# Surrogate-model predictions for known or invented materials

[ML-HSE06 hybrid DFT] Sn₂Hg₃Rb₂S₈ (#2): electronic permittivity = 4.83
[ML-r²SCAN+rVV10] I41/amd Sn(101) on R-3m Ba3Nb2O8(01-12) (remark: this method failed a lab check): work of separation = 0.59 J/m²
[ML-r²SCAN+rVV10 with HSE06 band edges] 1L-BiOBr in contact with rhenium(0001) (remark: this method failed a lab check): electron barrier = -0.53 eV
[ML-r²SCAN+rVV10] nickel monoaluminide (110)/strontium metaantimonate (101̄1) interface (remark: this method failed a lab check): work of separation = 1.83 J/m²